Machine-learning estimates, not calculations

hexagonal MoSe2 (0001) with a cubic KZnF3 (100) overlayer was studied in ML-estimated r2SCAN+rVV10, where its work of separation equals 0.44 J/m². Within ML-estimated r2SCAN+rVV10, face-centered cubic Al (111) with a tetragonal FePt (001) overlayer is found to have a work of separation of 4.63 J/m². full-Heusler Co2FeGa (111) with an orthorhombic YSi (111) overlayer was studied in ML-estimated r2SCAN+rVV10, where its work of separation equals 3.56 J/m². SiO2 (001) (P4_12_12) with a rhombohedral BaTiF6 (10-10) overlayer was studied in ML-estimated r2SCAN+rVV10, where its work of separation equals 1.6 J/m². rhombohedral RbHoS2 (10-14) with a hexagonal MoC (11-20) overlayer was studied in ML-estimated r2SCAN+rVV10 (remark: this method failed a lab check: work of separation), where its work of separation equals 1.19 J/m². Within ML-estimated r2SCAN+rVV10, cubic Cu3Au (100) with a body-centered cubic Ta (110) overlayer is found to have a work of separation of 4.53 J/m². Within ML-estimated r2SCAN+rVV10, Pm-3m YAg(110) on Cmcm ScSi(010) is found to have a work of separation of 1.92 J/m². Within ML-estimated r2SCAN+rVV10, monoclinic BiVO4 (010) with a hexagonal Mg (10-10) overlayer (remark: this method failed a lab check: work of separation) is found to have a work of separation of 1.52 J/m².